Estimates for ideal, clean interfaces

Pnma SrNbO3(101) on Fm-3m ScS(100) by ML-r²SCAN+rVV10 → work of separation 1.6 J m⁻²
loellingite FeAs$_{2}$ (001) with a cuprite Cu$_{2}$O (111) overlayer by ML-r²SCAN+rVV10 → work of separation 1.8 J m⁻²
hexagonal MoSe$_{2}$ (0001) with a cubic MgPd (111) overlayer by ML-r²SCAN+rVV10 (remark: this method failed a lab check: work of separation) → work of separation 1 J m⁻²
rhombohedral AlF$_{3}$ (0001) with a hexagonal WN (0001) overlayer by ML-r²SCAN+rVV10 (remark: this method failed a lab check: work of separation) → work of separation 1.2 J m⁻²
Tl(0001) on LaInO3(001) (orthorhombic perovskite structure) by ML-r²SCAN+rVV10 (remark: this method failed a lab check: a work of adhesion's change between two substrates) → work of separation 0.7 J m⁻²
Pm-3m ErMg(111) on Fm-3m CaTe(100) by ML-r²SCAN+rVV10 (remark: this method failed a lab check: work of separation) → work of separation 1 J m⁻²
tetragonal HfO$_{2}$ (001) with a cubic FeRh (111) overlayer by ML-r²SCAN+rVV10 (remark: this method failed a lab check: work of separation) → work of separation 1.7 J m⁻²
I4/mmm SrGa4(103) on P-3m1 BaMg2As2(10-11) by ML-r²SCAN+rVV10 (remark: this method failed a lab check: work of separation) → work of separation 1 J m⁻²
Pm-3m SmRh(110) on R-3m RbHoS2(0001) by ML-r²SCAN+rVV10 (remark: this method failed a lab check: work of separation) → work of separation 0.6 J m⁻²
zircon-type ZrSiO$_{4}$ (110) with a trigonal Te (10$\bar{1}$0) overlayer by ML-r²SCAN+rVV10 → work of separation 0.3 J m⁻²
cubic Bi$_{4}$Si$_{3}$O$_{12}$ (100) with an orthorhombic ZrSi (010) overlayer by ML-r²SCAN+rVV10 (remark: this method failed a lab check: work of separation) → work of separation 1.2 J m⁻²
tetragonal Ta$_{2}$Si (211) with a tetragonal MoSi$_{2}$ (001) overlayer by ML-r²SCAN+rVV10 → work of separation 3.7 J m⁻²
Fm-3m Yb(100) on Fm-3m LiF(100) by ML-r²SCAN+rVV10 (remark: this method failed a lab check: work of separation) → work of separation 0.4 J m⁻²
P63/mmc NiSb(10-10) on I4/mmm Ca2ZnN2(110) by ML-r²SCAN+rVV10 (remark: this method failed a lab check: work of separation) → work of separation 0.8 J m⁻²
Pm-3m FeRh(110) on Cmc21 Rb2Se3(110) by ML-r²SCAN+rVV10 (remark: this method failed a lab check: work of separation) → work of separation 1.5 J m⁻²
CoAl (110) on top of GaN (10$\bar{1}$0) by ML-r²SCAN+rVV10 (remark: this method failed its lab check) → work of separation 2.2 J m⁻²